crystal & symmetry & system & functional & remark & result \\
\hline
KSrBP2O8 & Cm, monoclinic & - & ML-r²SCAN and HSE06 & - & static dielectric constant κ 6.6 \\
P42/mnm SnO2(100) on P-4m2 InGaAs2(100) [zincblende (110)] & - & - & ML-r²SCAN+rVV10 with HSE06 band edges & - & hole barrier from SnO2 into InGaAs2 -3.06 eV \\
BaAg3F6 & Cmmm, orthorhombic & - & ML-r2SCAN & - & m_h* 7.6 m0 \\
amorphous Si85B15 oxynitride with 45% N & - & - & ML-r²SCAN with HSE06's shift & a learned potential made the glass; this method failed a lab check & estimated optical band gap (Tauc) 5.14 eV \\
NbAl5 & I4/mcm & Al and Nb on each other's sites, charge: 0 & ML-r2SCAN & - & formation energy of a close antisite pair 1.62 eV \\
Nb2O5(111)/Au(111) interface & - & - & ML-r²SCAN+rVV10 with HSE06 band edges & - & n-SBH 0.96 eV \\
EuAl35SeN35 & P3m1, trigonal & - & ML-r2SCAN & - & bulk modulus B 198 GPa \\
Zn2SeS & R3m, rhombohedral & Al_{Zn}, optimal growth conditions for forming the defect & ML-r²SCAN with HSE06 band edges & further charges may be stable & defect formation energy E^f for a mid-gap Fermi level -0.20 eV \\
Mo3Si on AlN(10-10) & - & - & ML-r²SCAN with HSE06 band edges & this method failed a lab check & n-SBH 2.57 eV \\
Sn/Zn0.4375Cd0.5625S on Si(001) & - & - & ML-HSE06 with spin–orbit coupling & this method failed a lab check & electron barrier from Sn into Zn0.4375Cd0.5625S -0.25 eV \\
GeO2 & P42/mnm & Cl on O's site & ML-HSE06 & further charges may be stable & (0/1+) defect level above the top of the valence band 3.78 eV \\
amorphous Ge52Sb20S16Se12 & - & - & an ML model of a learned potential & - & volumetric mass density 4.75 g/cm³ \\
Ti3Be/a-HfO2 interface & - & - & ML-r2SCAN & a learned potential made the glass; this method failed a lab check & gate electrode EWF 3.58 eV \\
amorphous Se87Al13 oxynitride with 40% N & - & - & ML-r2SCAN & a learned potential made the glass & form. energy -1.13 eV per atom \\
amorphous Ti57As37Sc6 oxide & - & - & ML-r2SCAN & a learned potential made the glass & form. energy -2.54 eV per atom \\
K3GdLa2O6 & C2/m & - & ML-r2SCAN & - & modulus of elasticity in shear 39.8 GPa \\
Mg2Co3CrS8 & R-3m, rhombohedral & Cr_{i} & an ML model of the study of a defect (r²SCAN+rVV10, against HSE06's band edges) & further charges may be stable & E_f(defect) at E_F = (E_V + E_C)/2 for the most favorable chemical potentials 2.07 eV \\
Ti5C2S & I4/mcm, tetragonal & - & ML-r2SCAN & - & plasma frequency ω_p 2.41 eV \\
Zr3Pt4Sb4 & I-42m & - & ML-r2SCAN & - & estimated energy gap 1.16 eV \\
Li3GaAs2 & Ibam, orthorhombic & (010) surface & ML-r²SCAN+rVV10 & - & ionisation energy 3.78 eV \\
Ba0.5Sr0.5Sn0.25Ge0.75O3/CaSnO3 heterojunction, coherently strained to (001)-oriented Ba0.5Sr0.5Sn0.25Ti0.75O3 & - & - & an ML model of a dielectric-dependent hybrid with spin–orbit coupling & this method failed a lab check & electron barrier from Ba0.5Sr0.5Sn0.25Ge0.75O3 into CaSnO3 2.15 eV \\
W2NiPt3 & Pma2, orthorhombic & (100) surface & an ML model of the study of adsorption in HSE06 (starting from r²SCAN's structures) & - & adsorption energy E_ads of OH calculated with the HSE06 hybrid functional -0.75 eV \\
iridium & P63/mmc, hexagonal & Zn in dilute solid solution & ML-r2SCAN & - & ΔH_sol (elemental solute reference) -0.15 eV \\
SrSn4O8 & C2/m, monoclinic & - & ML-r²SCAN+U & - & modulus of elasticity in shear 31.8 GPa \\